ML estimates for known or invented materials

Q: What does ML-r²SCAN give for ZnBeAlVN4 (Pna21)?
A: The shear modulus is 99 GPa.